Machine-learning estimates (not simulated directly).

ML-r²SCAN run on V₂GeN (space group P6₃/mmc, No. 194) finished: plasma frequency = 3.6 eV
ML-r2SCAN+rVV10 run on Be₄PoTe₃(010) surface (space group Pmn2₁, No. 31) finished: surface energy = 0.5 J/m^2
ML-r²SCAN run on Sc₄Mn₂Ga₂Mo₃W₄ (space group P1̄, No. 2) finished: plasma frequency = 2.0 eV
ML-HSE06 on a learned potential's paths run on Sc₃InSe₆ (space group R3, No. 146), In vacancy (v(In)) diffusion, ion charge: 2, path: the easiest finished: migration energy = 1.2 eV
ML-HSE06 + spin-orbit coupling run on interface of InₓGa₁₋ₓP (x = 0.625) with GaAs₁₋ₓSbₓ (x = 0.3125) on a (001) GaAs substrate (remark: this method failed a lab check) finished: valence band step from the second layer to the first layer = -0.9 eV
ML-r²SCAN run on Sc₄NiC₂Bi (space group P6̄m2, No. 187) finished: plasma frequency = 3.6 eV
ML-r2SCAN with HSE06 band edges run on TiNi₂Ga–Si(111) interface, with Pt segregation (remark: this method failed a lab check) finished: electron Schottky barrier = 0.5 eV
ML-HSE run on epsilon-GaSe, substitutional As impurity at the Se site (remark: further charges may be stable) finished: acceptor level (0/-1) above Ev = 0.1 eV